K3In2GaTe6 (space group I4/mcm), (110) surface by ML-r2SCAN+rVV10 → ionisation energy 3.52 eV
Hf8Cr8FeGe4Te8Ru2 (space group Cmcm) by ML-r2SCAN, quasi-harmonic to first order → r2SCAN-calculated average linear thermal expansivity at room temperature 11.2 ppm/°C
Sc₄CN₃ (space group Pm3̄m) by ML-r2SCAN → estimated bandgap energy 0.00 eV
amorphous Sb31Ge11Se58 by ML-r2SCAN (remark: a learned potential made the glass) → total dielectric constant (electronic + ionic) 21.0
Cu₂HgAsTe₂S₂ (space group C2) by ML-r2SCAN → estimated bandgap energy 0.00 eV
Mo(111)–α-In₂Se₃ monolayer (tetrahedral In down) interface by ML-r2SCAN+rVV10 → unrelaxed work of separation W_sep 4.82 J/m²
junction between β-(AlₓGa₁₋ₓ)₂O₃ (x = 0.125) and β-Al₀.₂₅In₀.₅Ga₁.₂₅O₃ (substrate: β-Al₁.₅Ga₀.₅O₃(001)) by an ML model of a dielectric-dependent hybrid + SOC (remark: this method failed a lab check) → valence band offset (β-Al₀.₂₅Ga₁.₇₅O₃ relative to β-Al₀.₂₅In₀.₅Ga₁.₂₅O₃) -0.29 eV
AgInS₂ (silver indium sulfide) (space group I4̄2d), (102)-oriented surface, from the bulk band edges by ML-r2SCAN → ionisation energy 5.92 eV